α-silicon nitride-structured Si3N4(0001)–Pb(111) interface by ML-r2SCAN+rVV10 (remark: this method failed a lab check) => ideal work of separation (W_sep) 0.8 J/m2
Cd0.125Mg0.875S/Al0.75Ga0.25As0.75Sb0.25 on In0.875Al0.125P(001) by ML-HSE06 with spin–orbit coupling (remark: this method failed a lab check) => CBO (second layer − the first layer) 0.1 eV
triclinic Mg6Mn4NiTeO14 (P1), at a temperature of 300 K by ML-r2SCAN+U => lattice thermal conductivity κ_pure of isotopically pure material 10 W/(m K)
glassy Si15.9La11.2Al5Zr4O64 by ML-r2SCAN with HSE06's shift (remark: a learned potential made the glass; this method failed a lab check) => estimated optical band gap E_g from the Tauc plot 6.0 eV
trigonal selenium dioxide (SeO2) (P-3m1), (10-11) slab by ML-r2SCAN+rVV10 => specific surface energy 0.2 J/m2
monoclinic RbPd3Sb2 (C2/m) by ML-DFT (r2SCAN) => shear modulus G 18 GPa
tetragonal Gd2NbO5 (P4/n) by ML-DFT (r2SCAN) => electron effective mass m* 1.7 mₑ
SrSnO3/LaScO3 on KTaO3(001) by an ML model of a dielectric-dependent hybrid with spin–orbit coupling (remark: this method failed a lab check) => VBO (first layer − the second layer) -0.8 eV
interface of Si1−xGex (x = 0.84375) with Si1−xSnx (x = 0.03125) on a (001) Si substrate by ML-HSE06 with spin–orbit coupling (remark: this method failed a lab check) => VBO (first layer − the second layer) 0.8 eV
interface of InxAl1−xAs (x = 0.75) with AlP1−xSbx (x = 0.5625) on a (001) ZnSe substrate by ML-HSE06 with spin–orbit coupling (remark: this method failed a lab check) => CBO (second layer − the first layer) 0.2 eV
trigonal K2Be2Ge2O7 (P-31m) by ML-DFT (r2SCAN) => ε(0) 8
orthorhombic TmCoC2 (Amm2), (111) slab by ML-RPBE => RPBE-calculated carbon adsorption energy ΔE_C* 2.3 eV
Y2Mg2SnSi (P-6m2) by ML-DFT (r2SCAN) => bare plasma frequency ω_pl 3.1 eV
monoclinic Ag2LaScS4 (P2/m) by ML-hybrid DFT (HSE06) => high-frequency relative permittivity 6.7
monoclinic Sn6H9NO5S (P21) by ML-r2SCAN+rVV10 => bulk modulus B 17 GPa
CaCo3Si2 (Fdd2) by ML-DFT (r2SCAN) => estimated band gap E_g 0.0 eV